Machine-learning estimates, not calculations

[ML-estimated r²SCAN+rVV10] TaAs(101) [I4_1md]/CrGeTe3(0001) [R-3] interface (remark: this method failed a lab check: work of separation): work of separation = 0.72 J/m2
[ML-estimated r²SCAN+rVV10] Nb(110) [Im-3m]/RuSi(100) [P2_13] interface (remark: this method failed a lab check: work of separation): work of separation = 4.74 J/m2
[ML-estimated r²SCAN+rVV10] Ta2Te3(20-1) [C2/m]/Ir(110) [Fm-3m] interface: work of separation = 1.72 J/m2
[ML-estimated r²SCAN+rVV10] Sc5Si3(10-10) [P6_3/mcm]/BaNbO3(110) [Pm-3m] interface: work of separation = 2.27 J/m2